Output of a DFT surrogate for real and hypothetical materials (not first-principles results).

According to ML-r²SCAN, a Co3Ti gate electrode on a-HfSiO4 (remark: a learned potential made the glass) has an ideal work of separation with unrelaxed surfaces of 1.84 J/m^2.
At the ML-r²SCAN level, a crystalline Ba3Ti gate electrode on a-HfSiO4, with 2 interfacial O atoms per nm² (remark: a learned potential made the glass) shows an ideal work of separation with unrelaxed surfaces of 2.68 J/m^2.
At the ML-r²SCAN level, a CoIr gate electrode on a-HfSiO4 (remark: a learned potential made the glass) shows an ideal work of separation with unrelaxed surfaces of 1.09 J/m^2.
According to ML-r²SCAN, AgMn on amorphous HfO2 with 2 O/nm² between them (remark: a learned potential made the glass) has an ideal work of separation with unrelaxed surfaces of 1.69 J/m^2.